Compound & Symmetry & System & Functional & Remark & Result \\
\hline
Ag3S2O7 & P-1 & - & ML-r2SCAN & - & formation energy from the elements -0.98 eV per atom \\
Pd4AgZn5 & P4/mmm & - & ML-r2SCAN & - & shear modulus 46.1 GPa \\
K2NiScF7 & Imm2 & K migration by the vacancy mechanism, charge: 1, path: the easiest & ML-HSE06 on a learned potential's paths & - & migration barrier 0.61 eV \\
Ag₅Li₃Ti₂S₈ & C2/c & - & ML-r2SCAN & - & hole effective mass mp* 1.40 mₑ \\
Fe₃Al(110) contact on MgO(100) & - & - & ML-r2SCAN+rVV10 with HSE06 band edges & this method failed a lab check & Schottky barrier to the conduction band 3.27 eV \\
film of Ac(100) on TiAlN₂(001) [rock salt (100)] & - & - & ML-r2SCAN+rVV10 & this method failed a lab check & W_sep 1.41 J/m^2 \\
RuP₃ & P1̄ & point defect Hᵢ, under the most favorable growth conditions for the defect & ML-r2SCAN with HSE06 band edges & further charges may be stable & formation energy (EF = Eg/2) 1.46 eV \\
TiN(100)/α-In₂Se₃ monolayer (octahedral In down) contact & - & - & ML-r2SCAN+rVV10 with HSE06 band edges & this method failed a lab check & Schottky barrier to the conduction band -0.55 eV \\
CdAl₄P₄Se & Cm & - & ML-r2SCAN and r2SCAN+rVV10 & - & high-frequency dielectric constant ε∞ 7.26 \\
Sn₂₁.₃Si₉.₈Al₂.₇O₆₆.₂ glass & - & - & ML-r2SCAN+rVV10 & a learned potential made the glass & density ρ 5.03 g cm⁻³ \\
AlAs/Si₀.₀₃₁₂₅Ge₀.₈₄₃₇₅Sn₀.₁₂₅ interface, coherently strained to (001)-oriented GaAs & - & - & ML-HSE06 with spin–orbit coupling & this method failed a lab check & valence band offset ΔEv (positive if lower in the second layer) -1.47 eV \\
TbCo10Si2 & P4/nmm & - & ML-r2SCAN & - & Drude plasma frequency 3.06 eV \\
Mn2HfO6 & C2/m & - & ML-r2SCAN+U, with HSE06's ε∞ & - & static relative permittivity 20.2 \\
RaMgGe & P2/c & - & ML-r2SCAN & - & hole effective mass mp* 0.49 mₑ \\
La₆AuAl₂ & P6̄2m & (101̄0) surface plane & ML-r2SCAN & - & surface energy σ 0.85 J/m^2 \\
CaMgAu₄O₈ & I4̄ & (1 1 0) surface plane & ML-r2SCAN & - & IP 6.17 eV \\
Ca(111) on Sr-ended SrZrO3(010) (orthorhombic perovskite structure) & - & - & ML-r2SCAN+rVV10 & this method failed a lab check & W_sep 0.97 J/m^2 \\
Pt₅Cd₃ & Cmmm & (2 2 1) surface plane & ML-r2SCAN & - & sulfur adsorption energy calculated with the r²SCAN functional -1.72 eV \\
RhTe(101̄0) contact on ZnSe(110) & - & - & ML-r2SCAN+rVV10 with HSE06 band edges & this method failed a lab check & Schottky barrier to the conduction band 1.19 eV \\
NiCoN & P4/mmm & pair of Co_Ni and Ni_Co antisite defects, charge: 0 & ML-r2SCAN & - & antisite pair formation energy (nearby sites) 0.38 eV \\
Ba2BiSb2F & P42/mcm & (100) surface & ML-r2SCAN+rVV10 & - & surface energy σ 0.53 J/m^2 \\
V15MoC8 & Cm & - & ML-r2SCAN & - & estimated bandgap energy 0.00 eV \\
Sr₂ZnMoO₆ & I4/m & (1 0 0) surface plane & ML-r2SCAN+U+rVV10 & - & surface energy σ 1.19 J/m^2 \\
C4H5LiO6 & R3m & - & ML-r2SCAN & - & bulk modulus B0 28.8 GPa \\